Estimates, from a fitted model

Columns: ML-estimated stiffness coefficient C12 [GPa]; ML-estimated highest phonon frequency [cm^-1]; ML-estimated formation enthalpy [eV/atom]; ML-estimated thermal conductivity λ [W/(m K)]; ML-estimated atomic volume [Å³ per atom]
MnSn: 34.2 220 -0.09 8 18.71
SiHg2O4: 85 960 -1.6 2.4 13.71
MoSn: 99 254 -0.01 9 18.91
Ta0.01Nb0.99: 132 212 -0.04 48 18.14
CsHg2Tm2Ga2: 29.9 187 -0.49 7.1 26.6
NaZnBr3: 11.3 248 -1.4 0.66 29.1
BiSc: 23.9 183 -0.9 23 26.7
Ta0.8W0.2: 168 181 -0.04 46 17.56
BaCl0.75I0.25F: 25.2 312 -3.5 1.4 24.6
Ce0.99Er0.01O1.99: 107 475 -3.8 11 13.24
Li2GaPd: 62 419 -0.53 77 13.88
Zr0.4Hf0.6Br2.87: 9.8 262 -1.6 0.9 31.1
Cr0.87Fe0.13: 89 340 0.07 12 11.97
P2Pt3S8: 13.0 668 -0.38 4.0 22.7
C0.12N1.88: 3.07 3213 0.56 2.0 15.81
Sb1.6Al0.4Te3: 21.5 225 -0.23 0.71 31.3
SrH2O2: 29.1 3942 -2.0 8 11.96
Fe0.1Co0.9: 131 277 -0.03 100 11.31
Mn3As2S6: 28.6 387 -0.63 2.1 21.0
Rb6Ag7Hg2Bi3I26: 11.6 171 -0.70 0.17 39.7
FeZnPd: 117 238 -0.28 38 13.75
RbCl0.63I0.37: 5.9 124 -2.0 1.6 40.8
CaZn3F8: 72 511 -3.0 2.5 12.29
cubic CuNbV (Im-3m): 141 303 0.00 26 14.65
diholmium triselenide (Ho2Se3): 31.6 205 -2.1 2.0 27.1
K2NbCdF9: 24.1 611 -3.1 1.0 15.43
CrPt0.2Hg1.8: 61 205 0.02 6.9 19.04
KCl0.9Br0.1: 7.2 162 -2.2 3.7 31.7
WZn3: 110 248 0.02 34 14.49
NaGaSe2: 26.6 262 -1.0 1.6 24.2
NC12: 70 1820 0.06 67 8.92
Cs1.7Rb0.3Se: 8.9 112 -1.3 0.54 44.1